Estimates for ideal, clean interfaces

When a CuPd(110) coating on rhombohedral perovskite-type LaAlO$_3$(11$\bar{2}$0) is calculated with ML-predicted r²SCAN+rVV10 (remark: this method failed a lab check: a work of adhesion's change between two substrates), the W$_{sep}$ is 1.41 J/m2.
We ran ML-predicted r²SCAN+rVV10 on Pm-3m NiAl(110) on R-3m RbSmO2(10-14) (remark: this method failed a lab check: work of separation) and found that its W$_{sep}$ is 0.83 J/m2.
When antiperovskite Ti$_3$InN(110) on cubic Nb$_3$Al$_2$C(110) is calculated with ML-predicted r²SCAN+rVV10, the W$_{sep}$ is 4.04 J/m2.
We ran ML-predicted r²SCAN+rVV10 on tetragonal BaTiO$_3$(110) on cubic InP(100) and found that its W$_{sep}$ is 0.8 J/m2.
When trigonal Sb$_2$Te(0001) on bcc Mo(100) is calculated with ML-predicted r²SCAN+rVV10, the W$_{sep}$ is 3.04 J/m2.
When hexagonal NbN(10$\bar{1}$2) on cubic ZrIr$_3$(100) is calculated with ML-predicted r²SCAN+rVV10, the W$_{sep}$ is 5.22 J/m2.
We ran ML-predicted r²SCAN+rVV10 on cubic Ca(110) on tetragonal TaMoN(001) and found that its W$_{sep}$ is 1.15 J/m2.
We ran ML-predicted r²SCAN+rVV10 on orthorhombic FeAl$_6$(111) on fcc Cu(111) and found that its W$_{sep}$ is 2.94 J/m2.
We ran ML-predicted r²SCAN+rVV10 on orthorhombic PtGe(001) on Heusler Co$_2$MnSn(100) and found that its W$_{sep}$ is 3.3 J/m2.
When tetragonal TiAl$_3$(101) on cubic ScSe(100) is calculated with ML-predicted r²SCAN+rVV10, the W$_{sep}$ is 1.4 J/m2.
We ran ML-predicted r²SCAN+rVV10 on Cmcm Nb2B3(010) on Pnnm FeSe2(010) (remark: this method failed a lab check: work of separation) and found that its W$_{sep}$ is 2.38 J/m2.
When P4/mbm Nb3Si2(110) on R-3m Ge4As2Te7(0001) is calculated with ML-predicted r²SCAN+rVV10 (remark: this method failed a lab check: work of separation), the W$_{sep}$ is 1.65 J/m2.
We ran ML-predicted r²SCAN+rVV10 on P42/mnm IrO2(100) on I-43d Th3P4(110) (remark: this method failed a lab check: work of separation) and found that its W$_{sep}$ is 3.8 J/m2.
When AlB2-type ThNi$_2$(10$\bar{1}$0) on hexagonal SrCuAs(11$\bar{2}$0) is calculated with ML-predicted r²SCAN+rVV10 (remark: this method failed a lab check: work of separation), the W$_{sep}$ is 2.46 J/m2.
We ran ML-predicted r²SCAN+rVV10 on hexagonal Ti$_2$InN(0001) on trigonal Ti$_3$O(0001) and found that its W$_{sep}$ is 4.82 J/m2.
We ran ML-predicted r²SCAN+rVV10 on L12 VIr$_3$(111) on β-PbF$_2$(111) (remark: this method failed a lab check: work of separation) and found that its W$_{sep}$ is 1.11 J/m2.
We ran ML-predicted r²SCAN+rVV10 on a Pd(001) coating on B-terminated aluminium diboride-type ZrB$_2$(0001) (remark: this method has passed no lab check, and failed one on pairs that react) and found that its W$_{sep}$ is 4.77 J/m2.
We ran ML-predicted r²SCAN+rVV10 on L21 Co$_2$FeAl(110) on cubic LaH$_2$(110) and found that its W$_{sep}$ is 2.08 J/m2.
We ran ML-predicted r²SCAN+rVV10 on cubic ZrRu(100) on tetragonal SnO$_2$(100) (remark: this method failed a lab check: work of separation) and found that its W$_{sep}$ is 4.82 J/m2.
We ran ML-predicted r²SCAN+rVV10 on Sn(100) on IrSi(011) (MnP structure) (remark: this method has passed no lab check, and failed one on pairs that react) and found that its W$_{sep}$ is 1.83 J/m2.
When tetragonal TiGa$_3$(112) on hexagonal ZrNi$_3$(10$\bar{1}$0) is calculated with ML-predicted r²SCAN+rVV10, the W$_{sep}$ is 3.84 J/m2.
When a Bi(0001) coating on Ca-terminated orthorhombic perovskite-type CaTiO$_3$(010) is calculated with ML-predicted r²SCAN+rVV10 (remark: this method failed a lab check: a work of adhesion's change between two substrates), the W$_{sep}$ is 0.39 J/m2.
When hexagonal Mg(10$\bar{1}$1) on hexagonal TiB$_2$(0001) is calculated with ML-predicted r²SCAN+rVV10, the W$_{sep}$ is 3.33 J/m2.
When α-Ti$_3$AlC$_2$(0001) on rhombohedral Ti$_5$Al$_2$C$_3$(0001) is calculated with ML-predicted r²SCAN+rVV10, the W$_{sep}$ is 4.64 J/m2.
We ran ML-predicted r²SCAN+rVV10 on hexagonal Co(0001) on cubic Mo$_3$Ga(111) and found that its W$_{sep}$ is 4.26 J/m2.
When Pm-3m LaZn(110) on P6/mmm TaB2(10-11) is calculated with ML-predicted r²SCAN+rVV10, the W$_{sep}$ is 2.57 J/m2.
When cubic NdSe(100) on cubic YMg(100) is calculated with ML-predicted r²SCAN+rVV10, the W$_{sep}$ is 1.28 J/m2.
When tetragonal YSi$_2$(001) on cubic YZn(100) is calculated with ML-predicted r²SCAN+rVV10, the W$_{sep}$ is 2.79 J/m2.
We ran ML-predicted r²SCAN+rVV10 on tetragonal Ti$_5$Si$_4$(101) on B20 PdGa(100) and found that its W$_{sep}$ is 2.82 J/m2.
We ran ML-predicted r²SCAN+rVV10 on Mo(110) on NiGe(111) (MnP structure) (remark: this method has passed no lab check, and failed one on pairs that react) and found that its W$_{sep}$ is 4.13 J/m2.
When tetragonal MoO$_2$(100) on hexagonal NbSi$_2$(10$\bar{1}$0) is calculated with ML-predicted r²SCAN+rVV10, the W$_{sep}$ is 2.38 J/m2.
We ran ML-predicted r²SCAN+rVV10 on hexagonal Ni$_3$N(11$\bar{2}$1) on orthorhombic Ni$_2$Ge(100) and found that its W$_{sep}$ is 3.2 J/m2.